ML estimates for possibly hypothetical materials (not calculations):

ML-r2SCAN gives a pair of Fe_Ti and Ti_Fe antisite defects in Ca3Ti7Fe35Ni5 (No. 123) (charge: 0) an energy to exchange two nearby atoms of -0.05 eV. ML-r2SCAN gives a pair of Sn_W and W_Sn antisite defects in W3Sn (No. 223) (charge: 0) an energy to exchange two nearby atoms of 2.41 eV. ML-r2SCAN predicts that a pair of Ca_C and C_Ca antisite defects in CaNb2C3 (No. 12) (charge: 0) has an energy to exchange two nearby atoms of 7.10 eV. ML-r2SCAN predicts that a pair of Pt_Pd and Pd_Pt antisite defects in PdPtBe4 (No. 22) (charge: 0) has an energy to exchange two nearby atoms of -0.08 eV. ML-r²SCAN+rVV10 gives Cl and N on each other's sites in TaAsNCl7 (P21/c) (charge: 0) an energy to exchange two nearby atoms of 2.97 eV. ML-r2SCAN predicts that In and Pt on each other's sites in Pt2In3Pb (Pn-3m) (charge: 0) has an energy to exchange two nearby atoms of 1.96 eV. ML-r²SCAN+U gives a pair of Nb_Sr and Sr_Nb antisite defects in Sr3Nb2VO9 (No. 164) (charge: 0) an energy to exchange two nearby atoms of 5.06 eV. ML-r²SCAN+rVV10 predicts that Sc and Y on each other's sites in Ba2YScTe5 (Cmc21) (charge: 0) has an energy to exchange two nearby atoms of 0.09 eV.